Surrogate-model predictions for real and hypothetical materials (not simulated directly):

crystal	space group	functional	ω_p [eV]
Ga2Pd8Au	C2/m, No. 12	ML-r2SCAN	4.46
GaIr6Sn4	P-6m2	ML-r2SCAN	3.29
La4AuSbNi2	P2/m, No. 10	ML-r²SCAN+rVV10	2.59
Sc15Cu7BRu7Pt3	Cm, No. 8	ML-r2SCAN	2.71
Pt4AlGe3	Pm	ML-r2SCAN	4.37
Na12Mg2Zn2Au5	R-3m, No. 166	ML-r2SCAN	3.78
MnPaGe2S8	I-4m2, No. 119	ML-r²SCAN+U	1.02
La4AgRu3	P4/mmm, No. 123	ML-r2SCAN	3.63
Y6NiTe5	C2/m, No. 12	ML-r²SCAN+rVV10	1.18
Sr2PdGa3	Pmm2, No. 25	ML-r2SCAN	4.21
MgTc	P4/nmm, No. 129	ML-r2SCAN	4.19
YPd4Au	F-43m, No. 216	ML-r2SCAN	4.21
Sc3GaTe2	C2/m, No. 12	ML-r2SCAN	2.07
Ti3MnCu2In3	Fmmm	ML-r2SCAN	2.41
La3Au3Al	C2/m, No. 12	ML-r2SCAN	2.60
La4Y8Ni2RhAu3	P3m1	ML-r2SCAN	1.99
ScAu2Zn3	P6/mmm	ML-r2SCAN	5.27
Ti4GaInN2	P-6m2	ML-r2SCAN	3.33
LiAlHO	P-3m1	ML-r2SCAN	2.26
Ca4YPt5	P4/mmm, No. 123	ML-r2SCAN	4.83
Sr4Ni3Rh	Pmm2, No. 25	ML-r2SCAN	2.41
MgPd6Al8	R-3, No. 148	ML-r2SCAN	5.42
Ba3Rh2Bi4	C2/m, No. 12	ML-r²SCAN+rVV10	2.19
Mn4V3F	Cmmm, No. 65	ML-r²SCAN+rVV10	3.43